Estimated by a model fitted to DFT

formula; method; remark; interfacial work of separation [J/m^2]
Fm-3m Au(100) on P-3m1 AgScSe2(10-10); ML-r2SCAN+rVV10; this method failed a lab check: work of separation; 1.25
cubic LaSb(100)/cubic LaRu2(100) interface; ML-r2SCAN+rVV10; -; 1.84
rhombohedral KYS2(10-14)/tetragonal BaTiO3(210) interface; ML-r2SCAN+rVV10; -; 1.43
Pm-3n Nb3Pt(100) on P-6m2 NbN(10-12); ML-r2SCAN+rVV10; -; 4.25
Ag(111) coating on α-silicon nitride-type Si3N4(10−10); ML-r2SCAN+rVV10; this method failed its lab check; 1.33
L10 MnPt(110)/cubic GaSb(110) interface; ML-r2SCAN+rVV10; this method failed a lab check: work of separation; 2.02
rhombohedral LiRhO2(0001)/orthorhombic Ta3N5(001) interface; ML-r2SCAN+rVV10; -; 2.05
hexagonal MnBi(10-10)/half-Heusler NbFeSb(110) interface; ML-r2SCAN+rVV10; this method failed a lab check: work of separation; 2.24
Pnma ZrGe(001) on P4/mmm TiAl(110); ML-r2SCAN+rVV10; -; 2.76
cubic Fe(110)/tetragonal Sr2TiO4(001) interface; ML-r2SCAN+rVV10; this method failed a lab check: work of separation; 0.68
monoclinic NbSb2(10-1)/tetragonal MnIr(101) interface; ML-r2SCAN+rVV10; -; 2.19
FeB-type ZrGe(110)/orthorhombic LaCrO3(100) interface; ML-r2SCAN+rVV10; this method failed a lab check: work of separation; 2.36
monoclinic CoGe(001)/tetragonal SnO(001) interface; ML-r2SCAN+rVV10; this method failed a lab check: work of separation; 1.47
Pm-3m HoHg(110) on Cmc21 Ge2ON2(010); ML-r2SCAN+rVV10; this method failed a lab check: work of separation; 3.2
tetragonal PbClF(001)/cubic InP(110) interface; ML-r2SCAN+rVV10; -; 0.41
cubic TmAu(100)/cubic LaRh2(100) interface; ML-r2SCAN+rVV10; -; 3.24
Pnma PdSi(011) on P-421c Pd4Se(100); ML-r2SCAN+rVV10; -; 3.72
Zr(0001) coating on Mo2N(100); ML-r2SCAN+rVV10; this method has passed no lab check, and failed one on pairs that react; 4.49
L12 HfIr3(100)/C15 ZrW2(110) interface; ML-r2SCAN+rVV10; -; 6.43
hexagonal PtSb(10-11)/hexagonal BeO(10-10) interface; ML-r2SCAN+rVV10; this method failed a lab check: work of separation; 0.61
tetragonal V8N(100)/fcc Ag(110) interface; ML-r2SCAN+rVV10; -; 2.92
Mg(0001) on BaO-ended BaTiO3(001) (cubic perovskite structure); ML-r2SCAN+rVV10; this method failed a lab check: a work of adhesion's change between two substrates; 0.43
AgMg(110) coating on B-ended Ta2B(001); ML-r2SCAN+rVV10; this method has passed no lab check, and failed one on pairs that react; 2.62
Li(110) coating on LaPO4(001); ML-r2SCAN+rVV10; this method failed a lab check: a work of adhesion's change between two substrates; 1.1